## In0.375Ga0.625As0.1875P0.8125–Ge0.09375Si0.90625 heterointerface on Ge(110)
ML-HSE06 with spin–orbit coupling results
remark: this method failed a lab check
conduction band offset Ec(Si0.90625Ge0.09375) − Ec(In0.375Ga0.625As0.1875P0.8125): -0.47 eV

## NiZn on β-Ga2O3(001)
ML-r²SCAN results
interfacial energy γ: 1.33 J/m2

## a-SiO2–Na2O–TiO2 (61.4 mol% SiO2, 13.6 mol% Na2O, 25 mol% TiO2)
ML-r2SCAN with HSE06's shift results
remark: a learned potential made the glass; this method failed a lab check
estimated optical band gap (Tauc): 4.64 eV

## LiCuMn7Te12 (space group No. 6)
ML-r2SCAN+rVV10, quasi-harmonic to first order results
r2SCAN-calculated average linear thermal expansivity at T = 300 K: 15.4 10⁻⁶/K

## PbTe(100)/KCuO2(010) stack
ML-r2SCAN+rVV10 with HSE06 band edges results
valence band offset Ev(PbTe) − Ev(KCuO2): 0.47 eV

## a-WO3–ZnO (51 mol% WO3, 49 mol% ZnO)
ML-r2SCAN+rVV10 results
remark: a learned potential made the glass
ΔE_form: -2.06 eV per atom

## amorphous Se82Zr13Al5 oxynitride with 50% N
ML-r2SCAN+rVV10 results
remark: a learned potential made the glass
ρ: 4.19 g/cm3

## Ge2Sb2Te5(0001)/Mg2Si(111) stack
ML-r2SCAN+rVV10 with HSE06 band edges results
valence band offset Ev(Ge2Sb2Te5) − Ev(Mg2Si): -0.29 eV

## YPO4(100) covered by Rh(001)
ML-r2SCAN+rVV10 with HSE06 band edges results
electron Schottky barrier: 4.06 eV

## SrLaAgTe3 (space group No. 63)
ML-r2SCAN and r2SCAN+rVV10 results
static εr: 15.6

## Sb2P2PtS9 (space group No. 1)
ML-r2SCAN+rVV10 results
heat of formation: -0.32 eV per atom

## ordered MgSe0.2S0.8 (space group No. 139), Li_Mg, at the defect's most favorable μ limit
ML-r2SCAN with HSE06 band edges results
remark: further charges may be stable
ΔHf (EF = E_VBM + Eg/2): -0.36 eV

## RuAl(110) on Li3PO4(110) (lithiophosphate structure)
ML-r2SCAN+rVV10 with HSE06 band edges results
electron Schottky barrier: 4.46 eV

## CsZn4P3 (space group No. 123), neutral V_Cs, Cs-rich
ML-r²SCAN results
energy of formation: 2.27 eV

## amorphous Zr69Bi31 oxide
ML-r²SCAN results
remark: a learned potential made the glass
static relative permittivity: 25.5

## amorphous Co50Fe24B26 alloy (at.%)
ML-r²SCAN results
remark: a learned potential made the glass
ρ: 7.88 g/cm3

## Fd-3m C(111) on R3m MoS2(0001)
ML-r2SCAN+rVV10 results
remark: this method failed a lab check
work of separation: 0.82 J/m2

## Cs2Sr2O3 (space group No. 14)
ML-r²SCAN results
shear elastic modulus: 11.2 GPa

## In0.1875Al0.0625Ga0.75As–Cd0.9375Hg0.0625S heterointerface on AlP0.5Sb0.5(001)
ML-HSE06 with spin–orbit coupling results
remark: this method failed a lab check
conduction band offset Ec(Hg0.0625Cd0.9375S) − Ec(In0.1875Al0.0625Ga0.75As): -0.28 eV

## YHf5Zr10O29Cl (space group P1)
ML-r²SCAN results
r2SCAN-calculated ε_inf: 5.50

## Rb2Pt(CN)4 (space group Imma), interstitial H
ML-HSE06 results
remark: further charges may be stable
(0/-) acceptor level above the valence band: 3.02 eV

## a-Si0.76La0.24O1.59N0.2
ML-r²SCAN results
remark: a learned potential made the glass
energy of formation per atom: -2.88 eV per atom

## Y7Fe2Se2 (space group No. 44)
ML-r²SCAN results
electrical resistivity at 300 K: 200 μΩ cm

## two-layer MoS2Br2 slab
ML-r2SCAN+rVV10 results
remark: this method failed a lab check
work of separation: 0.226 J/m2